Surrogate-model predictions

hexagonal calcium monophosphide (101̄0) on top of trigonal silicon nitride (101̄0)
functional: ML-predicted r2SCAN+rVV10
interface separation energy: 2.88 J/m^2

6H silicon carbide (0001)B on top of hexagonal gallium nitride (101̄0)
functional: ML-predicted r2SCAN+rVV10
interface separation energy: 3.07 J/m^2

cubic lanthanum dihydride (111) on top of orthorhombic barium zinc oxysulfide (110)
functional: ML-predicted r2SCAN+rVV10
remark: this method failed a lab check: work of separation
interface separation energy: 1.59 J/m^2

platinum(111)/diniobium carbide (011̄2) (anti-CdI2 type) stack
functional: ML-predicted r2SCAN+rVV10
remark: this method has passed no lab check, and failed one on pairs that react
work of interfacial separation per unit area: 4.7 J/m^2